{"compound": "cubic FeGe₆₄", "space_group": "P4̄3m, cubic", "method": "ML-DFT-r2SCAN", "estimated energy band gap [eV]": 0.10}
{"compound": "film of CsF(100) on Gd₃Ga₅O₁₂(110)", "method": "ML-r2SCAN+rVV10 with HSE06 band edges", "remark": "4f levels left out", "ΔEv (film relative to the substrate) [eV]": -1.62}
{"compound": "V16Fe15CuGe7C8Se8", "space_group": "P3m1", "method": "ML-DFT-r2SCAN", "heat of formation [eV/atom]": -0.37}
{"compound": "monoclinic Al₂BrGaK₄O₁₂Si₃", "space_group": "Cc, monoclinic", "method": "ML-DFT-r2SCAN", "isotope-pure κph at T = 300 K, averaged over directions (BTE, r2SCAN) [W/(m K)]": 1.32}
{"compound": "rhombohedral Cl₈Cs₃K₄Rb", "space_group": "R3̄m, rhombohedral", "method": "ML-r2SCAN+rVV10", "CBM effective mass [m₀]": 0.44}
{"compound": "junction between CdS₁₋ₓSeₓ (x = 0.8125) and AlₓGa₁₋ₓSb (x = 0.75), (110) orientation, at the in-plane lattice constant of GaSb", "method": "ML-HSE06 + spin-orbit coupling", "remark": "this method failed a lab check", "ΔEc (second layer relative to the first layer) [eV]": 1.27}
{"compound": "tetragonal Cl₃F₆KO₃P₄", "space_group": "P4mm, tetragonal", "method": "ML-DFT-HSE06", "estimated energy band gap [eV]": 5.39}
{"compound": "tetragonal CuNi₄O₅", "space_group": "P4̄2₁c, tetragonal", "system": "(101) surface plane, from the bulk band edges", "method": "ML-DFT-HSE06", "E_vac − E_VBM [eV]": 5.37}
{"compound": "triclinic C₁₆H₁₆Ag₂F₆N₂O₆S₄", "space_group": "P1̄, triclinic", "method": "ML-DFT-HSE06", "estimated energy band gap [eV]": 3.69}
{"compound": "tetragonal AgAl₃P₂Se₂", "space_group": "P4̄m2, tetragonal", "system": "phosphorus-on-selenium antisite (PSe)", "method": "ML-r2SCAN+rVV10 with HSE06 band edges", "remark": "further charges may be stable", "acceptor ionization energy (0/-1) [eV]": 1.03}
{"compound": "Cs3La2PuS6", "space_group": "C2/m", "method": "ML-r2SCAN+rVV10", "modulus of elasticity in shear [GPa]": 22.3}
{"compound": "hexagonal AlB₃Ni₂", "space_group": "P6₃/mmc, hexagonal", "method": "ML-DFT-r2SCAN", "estimated energy band gap [eV]": 0.00}